{"compound": "Ca1 Cu1 In1 Te3", "space_group": "P1, #1", "method": "ML-r²SCAN+rVV10", "electron effective mass m* [m₀]": 0.4}
{"compound": "Mg2As2O7", "space_group": "P-3", "method": "ML-r2SCAN meta-GGA", "ε_elec from r2SCAN": 3.0}
{"compound": "O4 Rb1 Re1", "space_group": "I41/a, #88", "system": "point defect Br_O", "method": "ML-r²SCAN with HSE06 band edges", "remark": "further charges may be stable", "E(0/−1) - E_VBM [eV]": 5.0}
{"compound": "Cr4Te8Pt3", "space_group": "P-3m1", "method": "ML-r²SCAN+rVV10, from the Fermi surface", "mean plasma energy ħω_p [eV]": 2.7}
{"compound": "Ac2K2O2SSe", "space_group": "P4mm", "system": "P on Se's site", "method": "ML-HSE06 hybrid DFT", "remark": "further charges may be stable", "E(0/−1) - E_VBM [eV]": 1.6}
{"compound": "Ca4 Cu1 Sb3", "space_group": "P63/mmc, #194", "method": "ML-r2SCAN meta-GGA", "predicted energy gap [eV]": 0.4}
{"compound": "bilayer Ni2TiS2", "method": "ML-r²SCAN+rVV10", "remark": "this method failed a lab check", "ideal work of separation [J/m^2]": 0.42}
{"compound": "cubic AlSb(111)B with a trigonal Ta2C(10-10) overlayer, lattice match 3", "method": "ML-r²SCAN+rVV10 with HSE06 band edges", "remark": "this method failed a lab check", "electron barrier height [eV]": 1.1}
{"compound": "amorphous Lu42Mo31Hf27 oxynitride with 15% N", "method": "ML-r²SCAN+rVV10", "remark": "a learned potential made the glass", "per-atom formation energy [eV atom⁻¹]": -3.1}
{"compound": "orthorhombic CaTi2O4(001) on top of cubic AlAs(110)", "method": "ML-r²SCAN+rVV10", "remark": "this method failed a lab check", "work of separation W_sep [J/m^2]": 1.3}
{"compound": "B2 Ba1 O8 Sr1 Y2", "space_group": "P21, #4", "method": "ML-r2SCAN meta-GGA", "electronic dielectric constant": 3.4}
{"compound": "As4 Cu6 Rh9 Sb8", "space_group": "I4/m, #87", "method": "ML-r2SCAN meta-GGA", "predicted energy gap [eV]": 0.0}
{"compound": "Cu1 P2 Sb1(102) surface", "space_group": "I-42d, #122", "system": "from the bulk band edges", "method": "ML-HSE06 hybrid DFT", "ionisation energy [eV]": 5.0}
{"compound": "EuNi2O4", "space_group": "P4/nmm", "method": "ML-r2SCAN meta-GGA", "formation enthalpy [eV atom⁻¹]": -1.8}
{"compound": "F3 Mo1 O3 Rb3(11-23) surface", "space_group": "R3, #146", "system": "from the bulk band edges", "method": "ML-r2SCAN meta-GGA", "ionisation energy [eV]": 6.0}
{"compound": "ScIr on InP(110)", "method": "ML-r2SCAN meta-GGA", "interfacial energy [J/m^2]": 0.3}
{"compound": "Cu1 Hf6 Si1", "space_group": "Pm-3, #200", "method": "ML-r2SCAN meta-GGA", "shear elastic modulus [GPa]": 60}
{"compound": "NaBi6Te8", "space_group": "P2/m", "method": "ML-r2SCAN meta-GGA", "predicted energy gap [eV]": 0.0}
{"compound": "Cu1 Fe1", "space_group": "P4/mmm, #123", "method": "ML-r2SCAN meta-GGA", "mean linear CTE at 300 K [×10⁻⁶ K⁻¹]": 14}
{"compound": "MgGa2O4(001) (spinel type)–TiAl(101) interface", "method": "ML-r²SCAN+rVV10", "remark": "this method failed a lab check", "work of separation W_sep [J/m^2]": 1.3}
{"compound": "Ca12 O32 V7 W1", "space_group": "P1, #1", "system": "T = 300 K", "method": "ML-r2SCAN meta-GGA", "lattice contribution to thermal conductivity in the isotopically pure limit [W/mK]": 1.5}
{"compound": "CaCuGaGe2", "space_group": "I-4m2", "method": "ML-r2SCAN meta-GGA", "bulk modulus B_0 [GPa]": 74}
{"compound": "Br9 Cs1 K3 Na4 Tl1", "space_group": "P-1, #2", "method": "ML-HSE06 hybrid DFT", "predicted energy gap [eV]": 4.6}
{"compound": "Pd2 Pt1 Zn1(31-1) surface", "space_group": "C2/m, #12", "method": "ML-r2SCAN meta-GGA", "vacuum work function [eV]": 5.0}